Estimates, from a fitted model

# ML-estimated enthalpy of formation from the elements [eV/atom]; ML-estimated thermal conductivity k [W/(m K)]; ML-estimated modulus of elasticity [GPa]; ML-estimated bulk modulus [GPa]; ML-estimated characteristic Debye temperature [kelvin]
PrPt₁₃ -0.18 29 177 238 230
AgCSSb 0.20 1.1 27.8 26.2 160
SrLi₂Ge (Pmmn) -0.46 2.0 53 33.2 320
ErPd₃Se₄ -0.85 5.4 67 96 210
As₀.₂₂Si₀.₇₈ -0.06 18 112 66 430
ZnAs₂S₆ -0.27 2.4 29.1 18.3 220
TaRh₅ -0.36 39 353 269 410
NdV₆AsO₁₉ -2.42 2.1 73 63 380
PrTa₃CoSi₆Ge₃ -0.49 11 244 151 430
Sr₆SnO₈ (Fm-3m) -2.90 2.9 141 99 410
SbNi₂ -0.23 30 144 149 320
Zn₂Ga₁₀O₁₇ -2.21 9 202 190 530
NdO₂ (Fm-3m) -3.19 5.6 172 164 410
PRh₄ -0.36 17 213 243 320
Mg₂CdH₂Se₄ -0.77 1.5 30.2 25.7 190
Nd₂.₄Tm₀.₆Te₄ -1.68 2.4 70 57 190
Tm₂MgRu₂O₈ -2.58 3.2 194 172 460
PdAs -0.40 19 97 120 240
Au₂Sb -0.02 25 70 105 170
H₂CrO₄ (Cmcm) -1.31 2.9 31.3 22.2 320
Au₃In₁.₂Ga₂.₈ -0.23 39 67 89 180
Eu₀.₉₆Ba₀.₀₄O -3.14 2.2 134 107 340
TlICl₂ -0.68 0.52 15.5 13.8 110
Hg₂N₅.₅C₀.₅ 0.53 1.5 27.4 26.6 150
ZrBr₄ -1.58 0.9 16.0 10.6 130
Rb4NiCl6 -1.87 0.77 20.0 17.0 170
CuAs0.8Bi0.2O5.5H4 -1.10 2.3 58 41.8 360
Ni2Mn (P63/mmc) -0.13 45 200 146 430
Sm₂Pd₂S₇ -1.26 3.3 81 73 280
SiAg₂CoS₄ -0.53 0.75 57 64 250
LiF₂ -1.97 3.3 48.1 33.6 420
Na₂CdTe₄SO₁₃ -1.45 1.0 49.7 36.7 260